Machine-learning estimates, not calculations

cubic Cs(100)/orthorhombic PbZrO<sub>3</sub>(001) was studied in ML-estimated r2SCAN+rVV10 (remark: this method failed a lab check: work of separation), where its work of separation W<sub>sep</sub> equals 0.65 J/m^2.
Within ML-estimated r2SCAN+rVV10, cubic Nb<sub>3</sub>Te(110)/cubic Na<sub>2</sub>S(110) (remark: this method failed a lab check: work of separation) is found to have a work of separation W<sub>sep</sub> of 1.33 J/m^2.
Within ML-estimated r2SCAN+rVV10, Fd-3m C(100) on P-3m1 MgBe2N2(0001) is found to have a work of separation W<sub>sep</sub> of 2.96 J/m^2.
Within ML-estimated r2SCAN+rVV10, cubic PtIn<sub>2</sub>(111)/cubic YIr<sub>2</sub>(100) is found to have a work of separation W<sub>sep</sub> of 2.49 J/m^2.
Within ML-estimated r2SCAN+rVV10, P63/mmc RhTe(10-10) on Cmcm BaPd(010) is found to have a work of separation W<sub>sep</sub> of 1.27 J/m^2.
Within ML-estimated r2SCAN+rVV10, Pm-3m Sr3SnO(100) on P63/mmc Ti(0001) is found to have a work of separation W<sub>sep</sub> of 2.02 J/m^2.
Pnnm CuSe2(101) on Pm-3m ScPd3(100) was studied in ML-estimated r2SCAN+rVV10, where its work of separation W<sub>sep</sub> equals 2.77 J/m^2.
Within ML-estimated r2SCAN+rVV10, trigonal SiTe<sub>2</sub>(01-11)/hexagonal Ru(0001) is found to have a work of separation W<sub>sep</sub> of 2.78 J/m^2.
tetragonal YSi<sub>2</sub>(103)/orthorhombic RuSb<sub>2</sub>(010) was studied in ML-estimated r2SCAN+rVV10 (remark: this method failed a lab check: work of separation), where its work of separation W<sub>sep</sub> equals 1.42 J/m^2.
Within ML-estimated r2SCAN+rVV10, P-3m1 CaCd2Sb2(0001) on P42/mnm TiO2(101) is found to have a work of separation W<sub>sep</sub> of 0.51 J/m^2.
Within ML-estimated r2SCAN+rVV10, rhombohedral Ti<sub>2</sub>O<sub>3</sub>(11-20)/orthorhombic Ta<sub>5</sub>B<sub>6</sub>(010) is found to have a work of separation W<sub>sep</sub> of 2.73 J/m^2.
Within ML-estimated r2SCAN+rVV10, P-6m2 WC(10-11) on Pnma CaZrO3(100) (remark: this method failed a lab check: work of separation) is found to have a work of separation W<sub>sep</sub> of 2.1 J/m^2.
rhombohedral PtCoO<sub>2</sub>(01-12)/cubic Mg<sub>2</sub>Si(110) was studied in ML-estimated r2SCAN+rVV10 (remark: this method failed a lab check: work of separation), where its work of separation W<sub>sep</sub> equals 2.29 J/m^2.
Pm-3m TmAu(110) on P63/mmc InSe(0001) was studied in ML-estimated r2SCAN+rVV10 (remark: this method failed a lab check: work of separation), where its work of separation W<sub>sep</sub> equals 1.13 J/m^2.
Fm-3m ThN(111) on Pm-3n Nb3Te(111) was studied in ML-estimated r2SCAN+rVV10, where its work of separation W<sub>sep</sub> equals 3.06 J/m^2.
cubic ScPd<sub>3</sub>(110)/orthorhombic YGe<sub>3</sub>(021) was studied in ML-estimated r2SCAN+rVV10, where its work of separation W<sub>sep</sub> equals 3.05 J/m^2.
orthorhombic PtF<sub>4</sub>(010)/rhombohedral LaAlO<sub>3</sub>(0001) was studied in ML-estimated r2SCAN+rVV10, where its work of separation W<sub>sep</sub> equals 1.16 J/m^2.
hexagonal MoS<sub>2</sub>(0001)/cubic AlAs(111)A was studied in ML-estimated r2SCAN+rVV10, where its work of separation W<sub>sep</sub> equals 0.36 J/m^2.
orthorhombic GdScO<sub>3</sub>(001)/orthorhombic La<sub>3</sub>TaO<sub>7</sub>(001) was studied in ML-estimated r2SCAN+rVV10, where its work of separation W<sub>sep</sub> equals 1.66 J/m^2.
the Os(0001)–OsB<sub>2</sub>(210) interface was studied in ML-estimated r2SCAN+rVV10 (remark: this method has passed no lab check, and failed one on pairs that react), where its work of separation W<sub>sep</sub> equals 4.17 J/m^2.
Within ML-estimated r2SCAN+rVV10, orthorhombic TiSi(001)/orthorhombic Ti<sub>6</sub>Ge<sub>5</sub>(011) is found to have a work of separation W<sub>sep</sub> of 2.91 J/m^2.
Within ML-estimated r2SCAN+rVV10, orthorhombic SiS<sub>2</sub>(100)/orthorhombic PtF<sub>4</sub>(010) is found to have a work of separation W<sub>sep</sub> of 0.48 J/m^2.
Within ML-estimated r2SCAN+rVV10, rhombohedral Bi<sub>2</sub>Te<sub>3</sub>(0001)/cubic Si(110) is found to have a work of separation W<sub>sep</sub> of 0.77 J/m^2.
hexagonal Ru(0001)/cubic CsCl(110) was studied in ML-estimated r2SCAN+rVV10 (remark: this method failed a lab check: work of separation), where its work of separation W<sub>sep</sub> equals 0.59 J/m^2.
hexagonal ZrNi<sub>3</sub>(10-10)/cubic Na(110) was studied in ML-estimated r2SCAN+rVV10, where its work of separation W<sub>sep</sub> equals 1.54 J/m^2.
cubic CsPbBr<sub>3</sub>(110)/cubic PbS(100) was studied in ML-estimated r2SCAN+rVV10, where its work of separation W<sub>sep</sub> equals 0.22 J/m^2.
cubic Sc<sub>2</sub>O<sub>3</sub>(100)/cubic SrS(100) was studied in ML-estimated r2SCAN+rVV10, where its work of separation W<sub>sep</sub> equals 0.82 J/m^2.
Within ML-estimated r2SCAN+rVV10, cubic LaPt<sub>2</sub>(111)/cubic V<sub>3</sub>Si(111) is found to have a work of separation W<sub>sep</sub> of 3.08 J/m^2.
the La(111)–WSi-terminated W<sub>5</sub>Si<sub>3</sub>(110) interface was studied in ML-estimated r2SCAN+rVV10 (remark: this method has passed no lab check, and failed one on pairs that react), where its work of separation W<sub>sep</sub> equals 3.01 J/m^2.
Within ML-estimated r2SCAN+rVV10, cubic Na(100)/hexagonal InGaO<sub>3</sub>(11-20) (remark: this method failed a lab check: work of separation) is found to have a work of separation W<sub>sep</sub> of 2.19 J/m^2.
Within ML-estimated r2SCAN+rVV10, cubic TiN(100)/tetragonal Co<sub>2</sub>B(101) is found to have a work of separation W<sub>sep</sub> of 2.43 J/m^2.
Within ML-estimated r2SCAN+rVV10, hexagonal Nb<sub>5</sub>N<sub>6</sub>(0001)/orthorhombic BaI<sub>2</sub>(001) (remark: this method failed a lab check: work of separation) is found to have a work of separation W<sub>sep</sub> of 1.02 J/m^2.